Estimates, from a fitted model

# ML-estimated band gap [eV]; ML-estimated point of fusion [K]; ML-estimated Debye temperature [K]; ML-estimated Young's modulus [GPa]
Sb0.2Bi0.8SeI is 1.35, 787, 128, 27.6
Sr2GeGa2O7 (No. 4) is 4.81, 1804, 407, 109
K2I2S4PtN4 (No. 14) is 1.97, 590, 164, 19.6
LiSc0.92Fe0.08O2 is 3.92, 2000, 695, 194
Sr1.92Ca0.08MgAs2 is 1.60, 1535, 270, 66
Si2As2Te2Se3 (R-3m) is 1.18, 791, 197, 41.2
Sn2SbS1.96Se0.04I3 is 1.60, 675, 147, 24.8
Tl2CsTeS6 is 2.01, 714, 150, 25.1